Within ML-r²SCAN, RhNb₁₄Sc (P4/mmm, tetragonal) is found to have a plasma frequency ω_p of 5.67 eV.

Within ML-r²SCAN+rVV10, the (211) facet of TaAg₂Se₄ (P4̄2m, tetragonal) is found to have a γ_surf of 0.31 J m⁻².

The (0001) facet of W₂ScN₃ (P6₃/mmc, hexagonal) was studied in ML-r²SCAN, where its γ_surf equals 2.67 J m⁻².

K on Ba's site in BaWO4 (P21/c) (in the growth that favours it most) was studied in ML-r²SCAN with HSE06 band edges (remark: further charges may be stable), where its defect formation energy with E_F halfway between the VBM and CBM equals 0.16 eV.

a-TeAlOx (Te:Al = 84:16) was studied in ML-r²SCAN+rVV10 (remark: a learned potential made the glass), where its formation energy equals -1.37 eV/atom.

Within ML-r²SCAN, AgLaO₂ (P6₃/mmc, hexagonal) (T = 300 K) is found to have a monoisotopic lattice thermal conductivity of 10.3 W m⁻¹ K⁻¹.

C16H14N4SnO6S4 (P-1) was studied in ML-HSE06, where its predicted band-gap energy equals 2.38 eV.

Within ML-r²SCAN, amorphous Mg70Si30 oxide (remark: a learned potential made the glass) is found to have a formation energy of -2.90 eV/atom.

Within ML-r²SCAN+rVV10, the (101) surface of Ca(OH)F (P1) (from the bulk band edges) is found to have a VBM depth below vacuum of 6.39 eV.

The (001) facet of ZrBaN₂ (P4/nmm, tetragonal) was studied in ML-r²SCAN+rVV10, where its VBM depth below vacuum equals 2.27 eV.

Within ML-r²SCAN, O₆OsAg₅ (Cmmm, orthorhombic) is found to have a modulus of rigidity (G) of 17.8 GPa.

Hg₂K₃H₇ (I4/mmm, tetragonal) was studied in ML-r²SCAN, where its hole effective mass equals 0.64 m₀.

V migration by the vacancy mechanism in TlCaVO5 (C2/c) (charge: 3, path: the easiest) was studied in ML-r²SCAN on a learned potential's paths, where its migration energy equals 1.95 eV.

Within ML-r²SCAN+rVV10, Mg(0001) [P6₃/mmc] on top of WC(101̄0) [P6̄m2] (remark: this method failed a lab check) is found to have a work of separation of 2.89 J m⁻².

RhInPd₂Fe₂ (P6̄m2, hexagonal) was studied in ML-r²SCAN, where its modulus of rigidity (G) equals 45.8 GPa.

Within ML-r²SCAN, Sc₃RuLa₄ (Pmm2, orthorhombic) is found to have a bulk modulus B of 38.7 GPa.

Li2Mo3S4 (R-3) was studied in ML-r²SCAN, where its bulk modulus B equals 67 GPa.

The (213) facet of Ag₂TlAsS₄ (I4̄2m, tetragonal) was studied in ML-r²SCAN+rVV10, where its VBM depth below vacuum equals 5.43 eV.

Within ML-r²SCAN, Al₂ZnPt (Fm3̄m, cubic) is found to have a predicted band-gap energy of 0.00 eV.

Within ML-r²SCAN with HSE06 band edges, P on Ge's site in Ge7Si25 (P1) (in the growth that favours it most) (remark: further charges may be stable) is found to have a defect formation energy with E_F halfway between the VBM and CBM of 0.38 eV.

Within ML-r²SCANh, Zn₃O₅C (P1, triclinic) (remark: without LO-TO splitting) is found to have a maximum zone-center phonon frequency (no LO-TO splitting) of 1637 cm^-1.

Within ML-r²SCAN+rVV10, P-3m1 Sm2O2S(01-11) on F-43m ZnSe(110) (remark: this method failed a lab check) is found to have a work of separation of 0.58 J m⁻².

Within ML-r²SCAN+rVV10, ML WSSe (Se side down) supported on Ru(0001) is found to have an unrelaxed work of separation W_sep of 1.27 J m⁻².

ZrHfY₄S₁₀ (Pnma, orthorhombic) was studied in ML-r²SCAN, where its hole effective mass equals 0.76 m₀.

Within ML-r²SCAN with HSE06 band edges, Zr2Ag on Si(111), with segregated Er (remark: this method failed a lab check; 4f levels left out) is found to have an n-type Schottky barrier height of 0.23 eV.

RhMnPrSi₂ (I4̄m2, tetragonal) was studied in ML-r²SCAN, where its plasma frequency ω_p equals 2.33 eV.

Within ML-r²SCAN with HSE06 band edges, a N vacancy defect in C₈H₁₂N₂S₂Zn₂ (Cmc2₁, orthorhombic) (remark: further charges may be stable) is found to have an ε(0/+1) − E_v of 0.95 eV.

the β-Al₁.₂₅In₀.₂₅Ga₀.₅O₃/β-(AlₓGa₁₋ₓ)₂O₃ (x = 0.25) heterojunction on a (010) β-Sc₂O₃ substrate was studied in an ML model of a dielectric-dependent hybrid with spin–orbit coupling (remark: this method failed a lab check), where its ΔE_v (β-Al₁.₂₅In₀.₂₅Ga₀.₅O₃ relative to β-Al₀.₅Ga₁.₅O₃) equals -0.24 eV.

Cu₂LaO₄ (I4₁/a, tetragonal) was studied in ML-r²SCAN, where its modulus of rigidity (G) equals 52 GPa.

Pd3In on diamond(001) was studied in ML-r²SCAN with HSE06 band edges (remark: this method failed a lab check), where its n-type Schottky barrier height equals 4.38 eV.

ThAl₂SrO₆ (I4/mmm, tetragonal) was studied in ML-r²SCAN, where its r2SCAN electronic dielectric constant equals 4.09.

Within ML-r²SCAN+rVV10, the (0001) surface of Sr8Ca2Mg3Ti3Nb3 (P31m) is found to have a γ_surf of 0.43 J m⁻².